According to ML-DFT-r2SCAN, Hf₃CrB₈ [P6/mmm] has an ε2 at 2 eV excluding the intraband (Drude) term of 17.

According to ML-DFT-r2SCAN, MgIn6Ga2 [Immm] has a C66 of 8 GPa.

At the ML-DFT-r2SCAN level, MgBe3S4 [I-42m] shows a largest longitudinal piezoelectric stress constant of 0.1 C/m2.

At the ML-DFT-PBEsol level, NiAs₂O [P3₁12] shows a net magnetic moment μ of 0.00 μB per atom.

At the ML-r2SCAN+rVV10 level, Rh₂P₂Te₆ [R-3] (at T = 300 K) shows a median mean free path of heat carriers of 84 nm.

At the ML-DFT-r2SCAN level, a neutral missing barium atom (v_Ba) in Ba₃Ti₄Al₁₆O₃₅ [P6₃/m] (under barium-rich conditions) shows an unrelaxed defect formation energy of 12 eV.

At the ML-DFT-r2SCAN level, Ca₂Ta₂Ni₁₅ [R-3m] shows a charge-current spin polarization Pj of 21 %.

According to ML-DFT-r2SCAN, SrMgP₂O₇ [P2₁/c] has a polaron mass for electrons of 0.9 m_0.

At the ML-r2SCAN+rVV10 with HSE06 band edges level, monoclinic HfZrO₄(001) [ferroelectric hafnia (100)] on a BaCu₂O₂(001) substrate shows a conduction band offset (HfZrO₄ relative to BaCu₂O₂) of 0.9 eV.

According to ML-r2SCAN+rVV10, MgBe₃Te₄ [P6₃mc] (at T = 300 K) has a frequency at 50% cumulative lattice thermal conductivity of 54 cm^-1.

At the ML-DFT-r2SCAN level, Th₂PaP₄ [I-42d] shows a formation energy E_f calculated with spin–orbit coupling (SOC) of -1.5 eV atom⁻¹.

According to ML-DFT-r2SCAN, Zr₃PtN [Cmcm] has a crystal density of 9 g/cm3.

According to ML-DFT-r2SCAN, La₄Y₄Al₉Sn₃ [Cmcm] has a plasma frequency along the direction where it is highest of 2.2 eV.

According to ML-DFT-r2SCAN, BaBO₂(OH) [P2₁/c] (at T = 300 K) has a percentage contribution of four-phonon processes to the scattering of heat-carrying phonons of 21.

According to ML-DFT-r2SCAN, Ti2Tl3Cu [P4mm] has a C13 of 54 GPa.

At the ML-DD-RSH-CAM level, substitutional zinc on the silicon site (Zn_Si) in Sr₃Si₄ [Fdd2] (remark: further charges may be stable) shows an acceptor level (−/0) below Ec of 0.3 eV.

At the ML-r2SCAN+rVV10 level, TiN(001) on YF3(001) (β-YF3 structure) (remark: this method failed a lab check) shows a work of adhesion (capped at twice the metal surface energy) of 0.9 J/m².

At the ML-DFT-r2SCAN level, WV₂Mo₃ [P4/mmm] shows a L* of 81.

According to ML-DFT-HSE06, SrTi₃Nb₄O₁₇ [Cmcm] has an optical refractive index of 2.2.

At the ML-DFT-r2SCAN level, InCuO₃ [Ama2] shows a Poisson ratio of 0.32.

According to ML-DFT-r2SCAN, NbNi₂Zn [Fm-3m] has a √⟨v_F²⟩ of 3.1 ×10⁵ m/s.

According to ML-r2SCAN+rVV10, KRbCa₆Pa₂Cu₂ [Amm2] has a net magnetic moment μ of 0.00 μB per atom.

According to ML-r2SCAN+U shifted to the HSE06 gap, V₃Cr₆O₂₀ [C222₁] has an E_onset (direct absorption, α = 10/μm) of 1.8 eV.

At the ML-r2SCAN+rVV10 level, Tl₃BaLa₂Se₆ [C2/m] shows an atomization energy per atom of 4.4 eV atom⁻¹.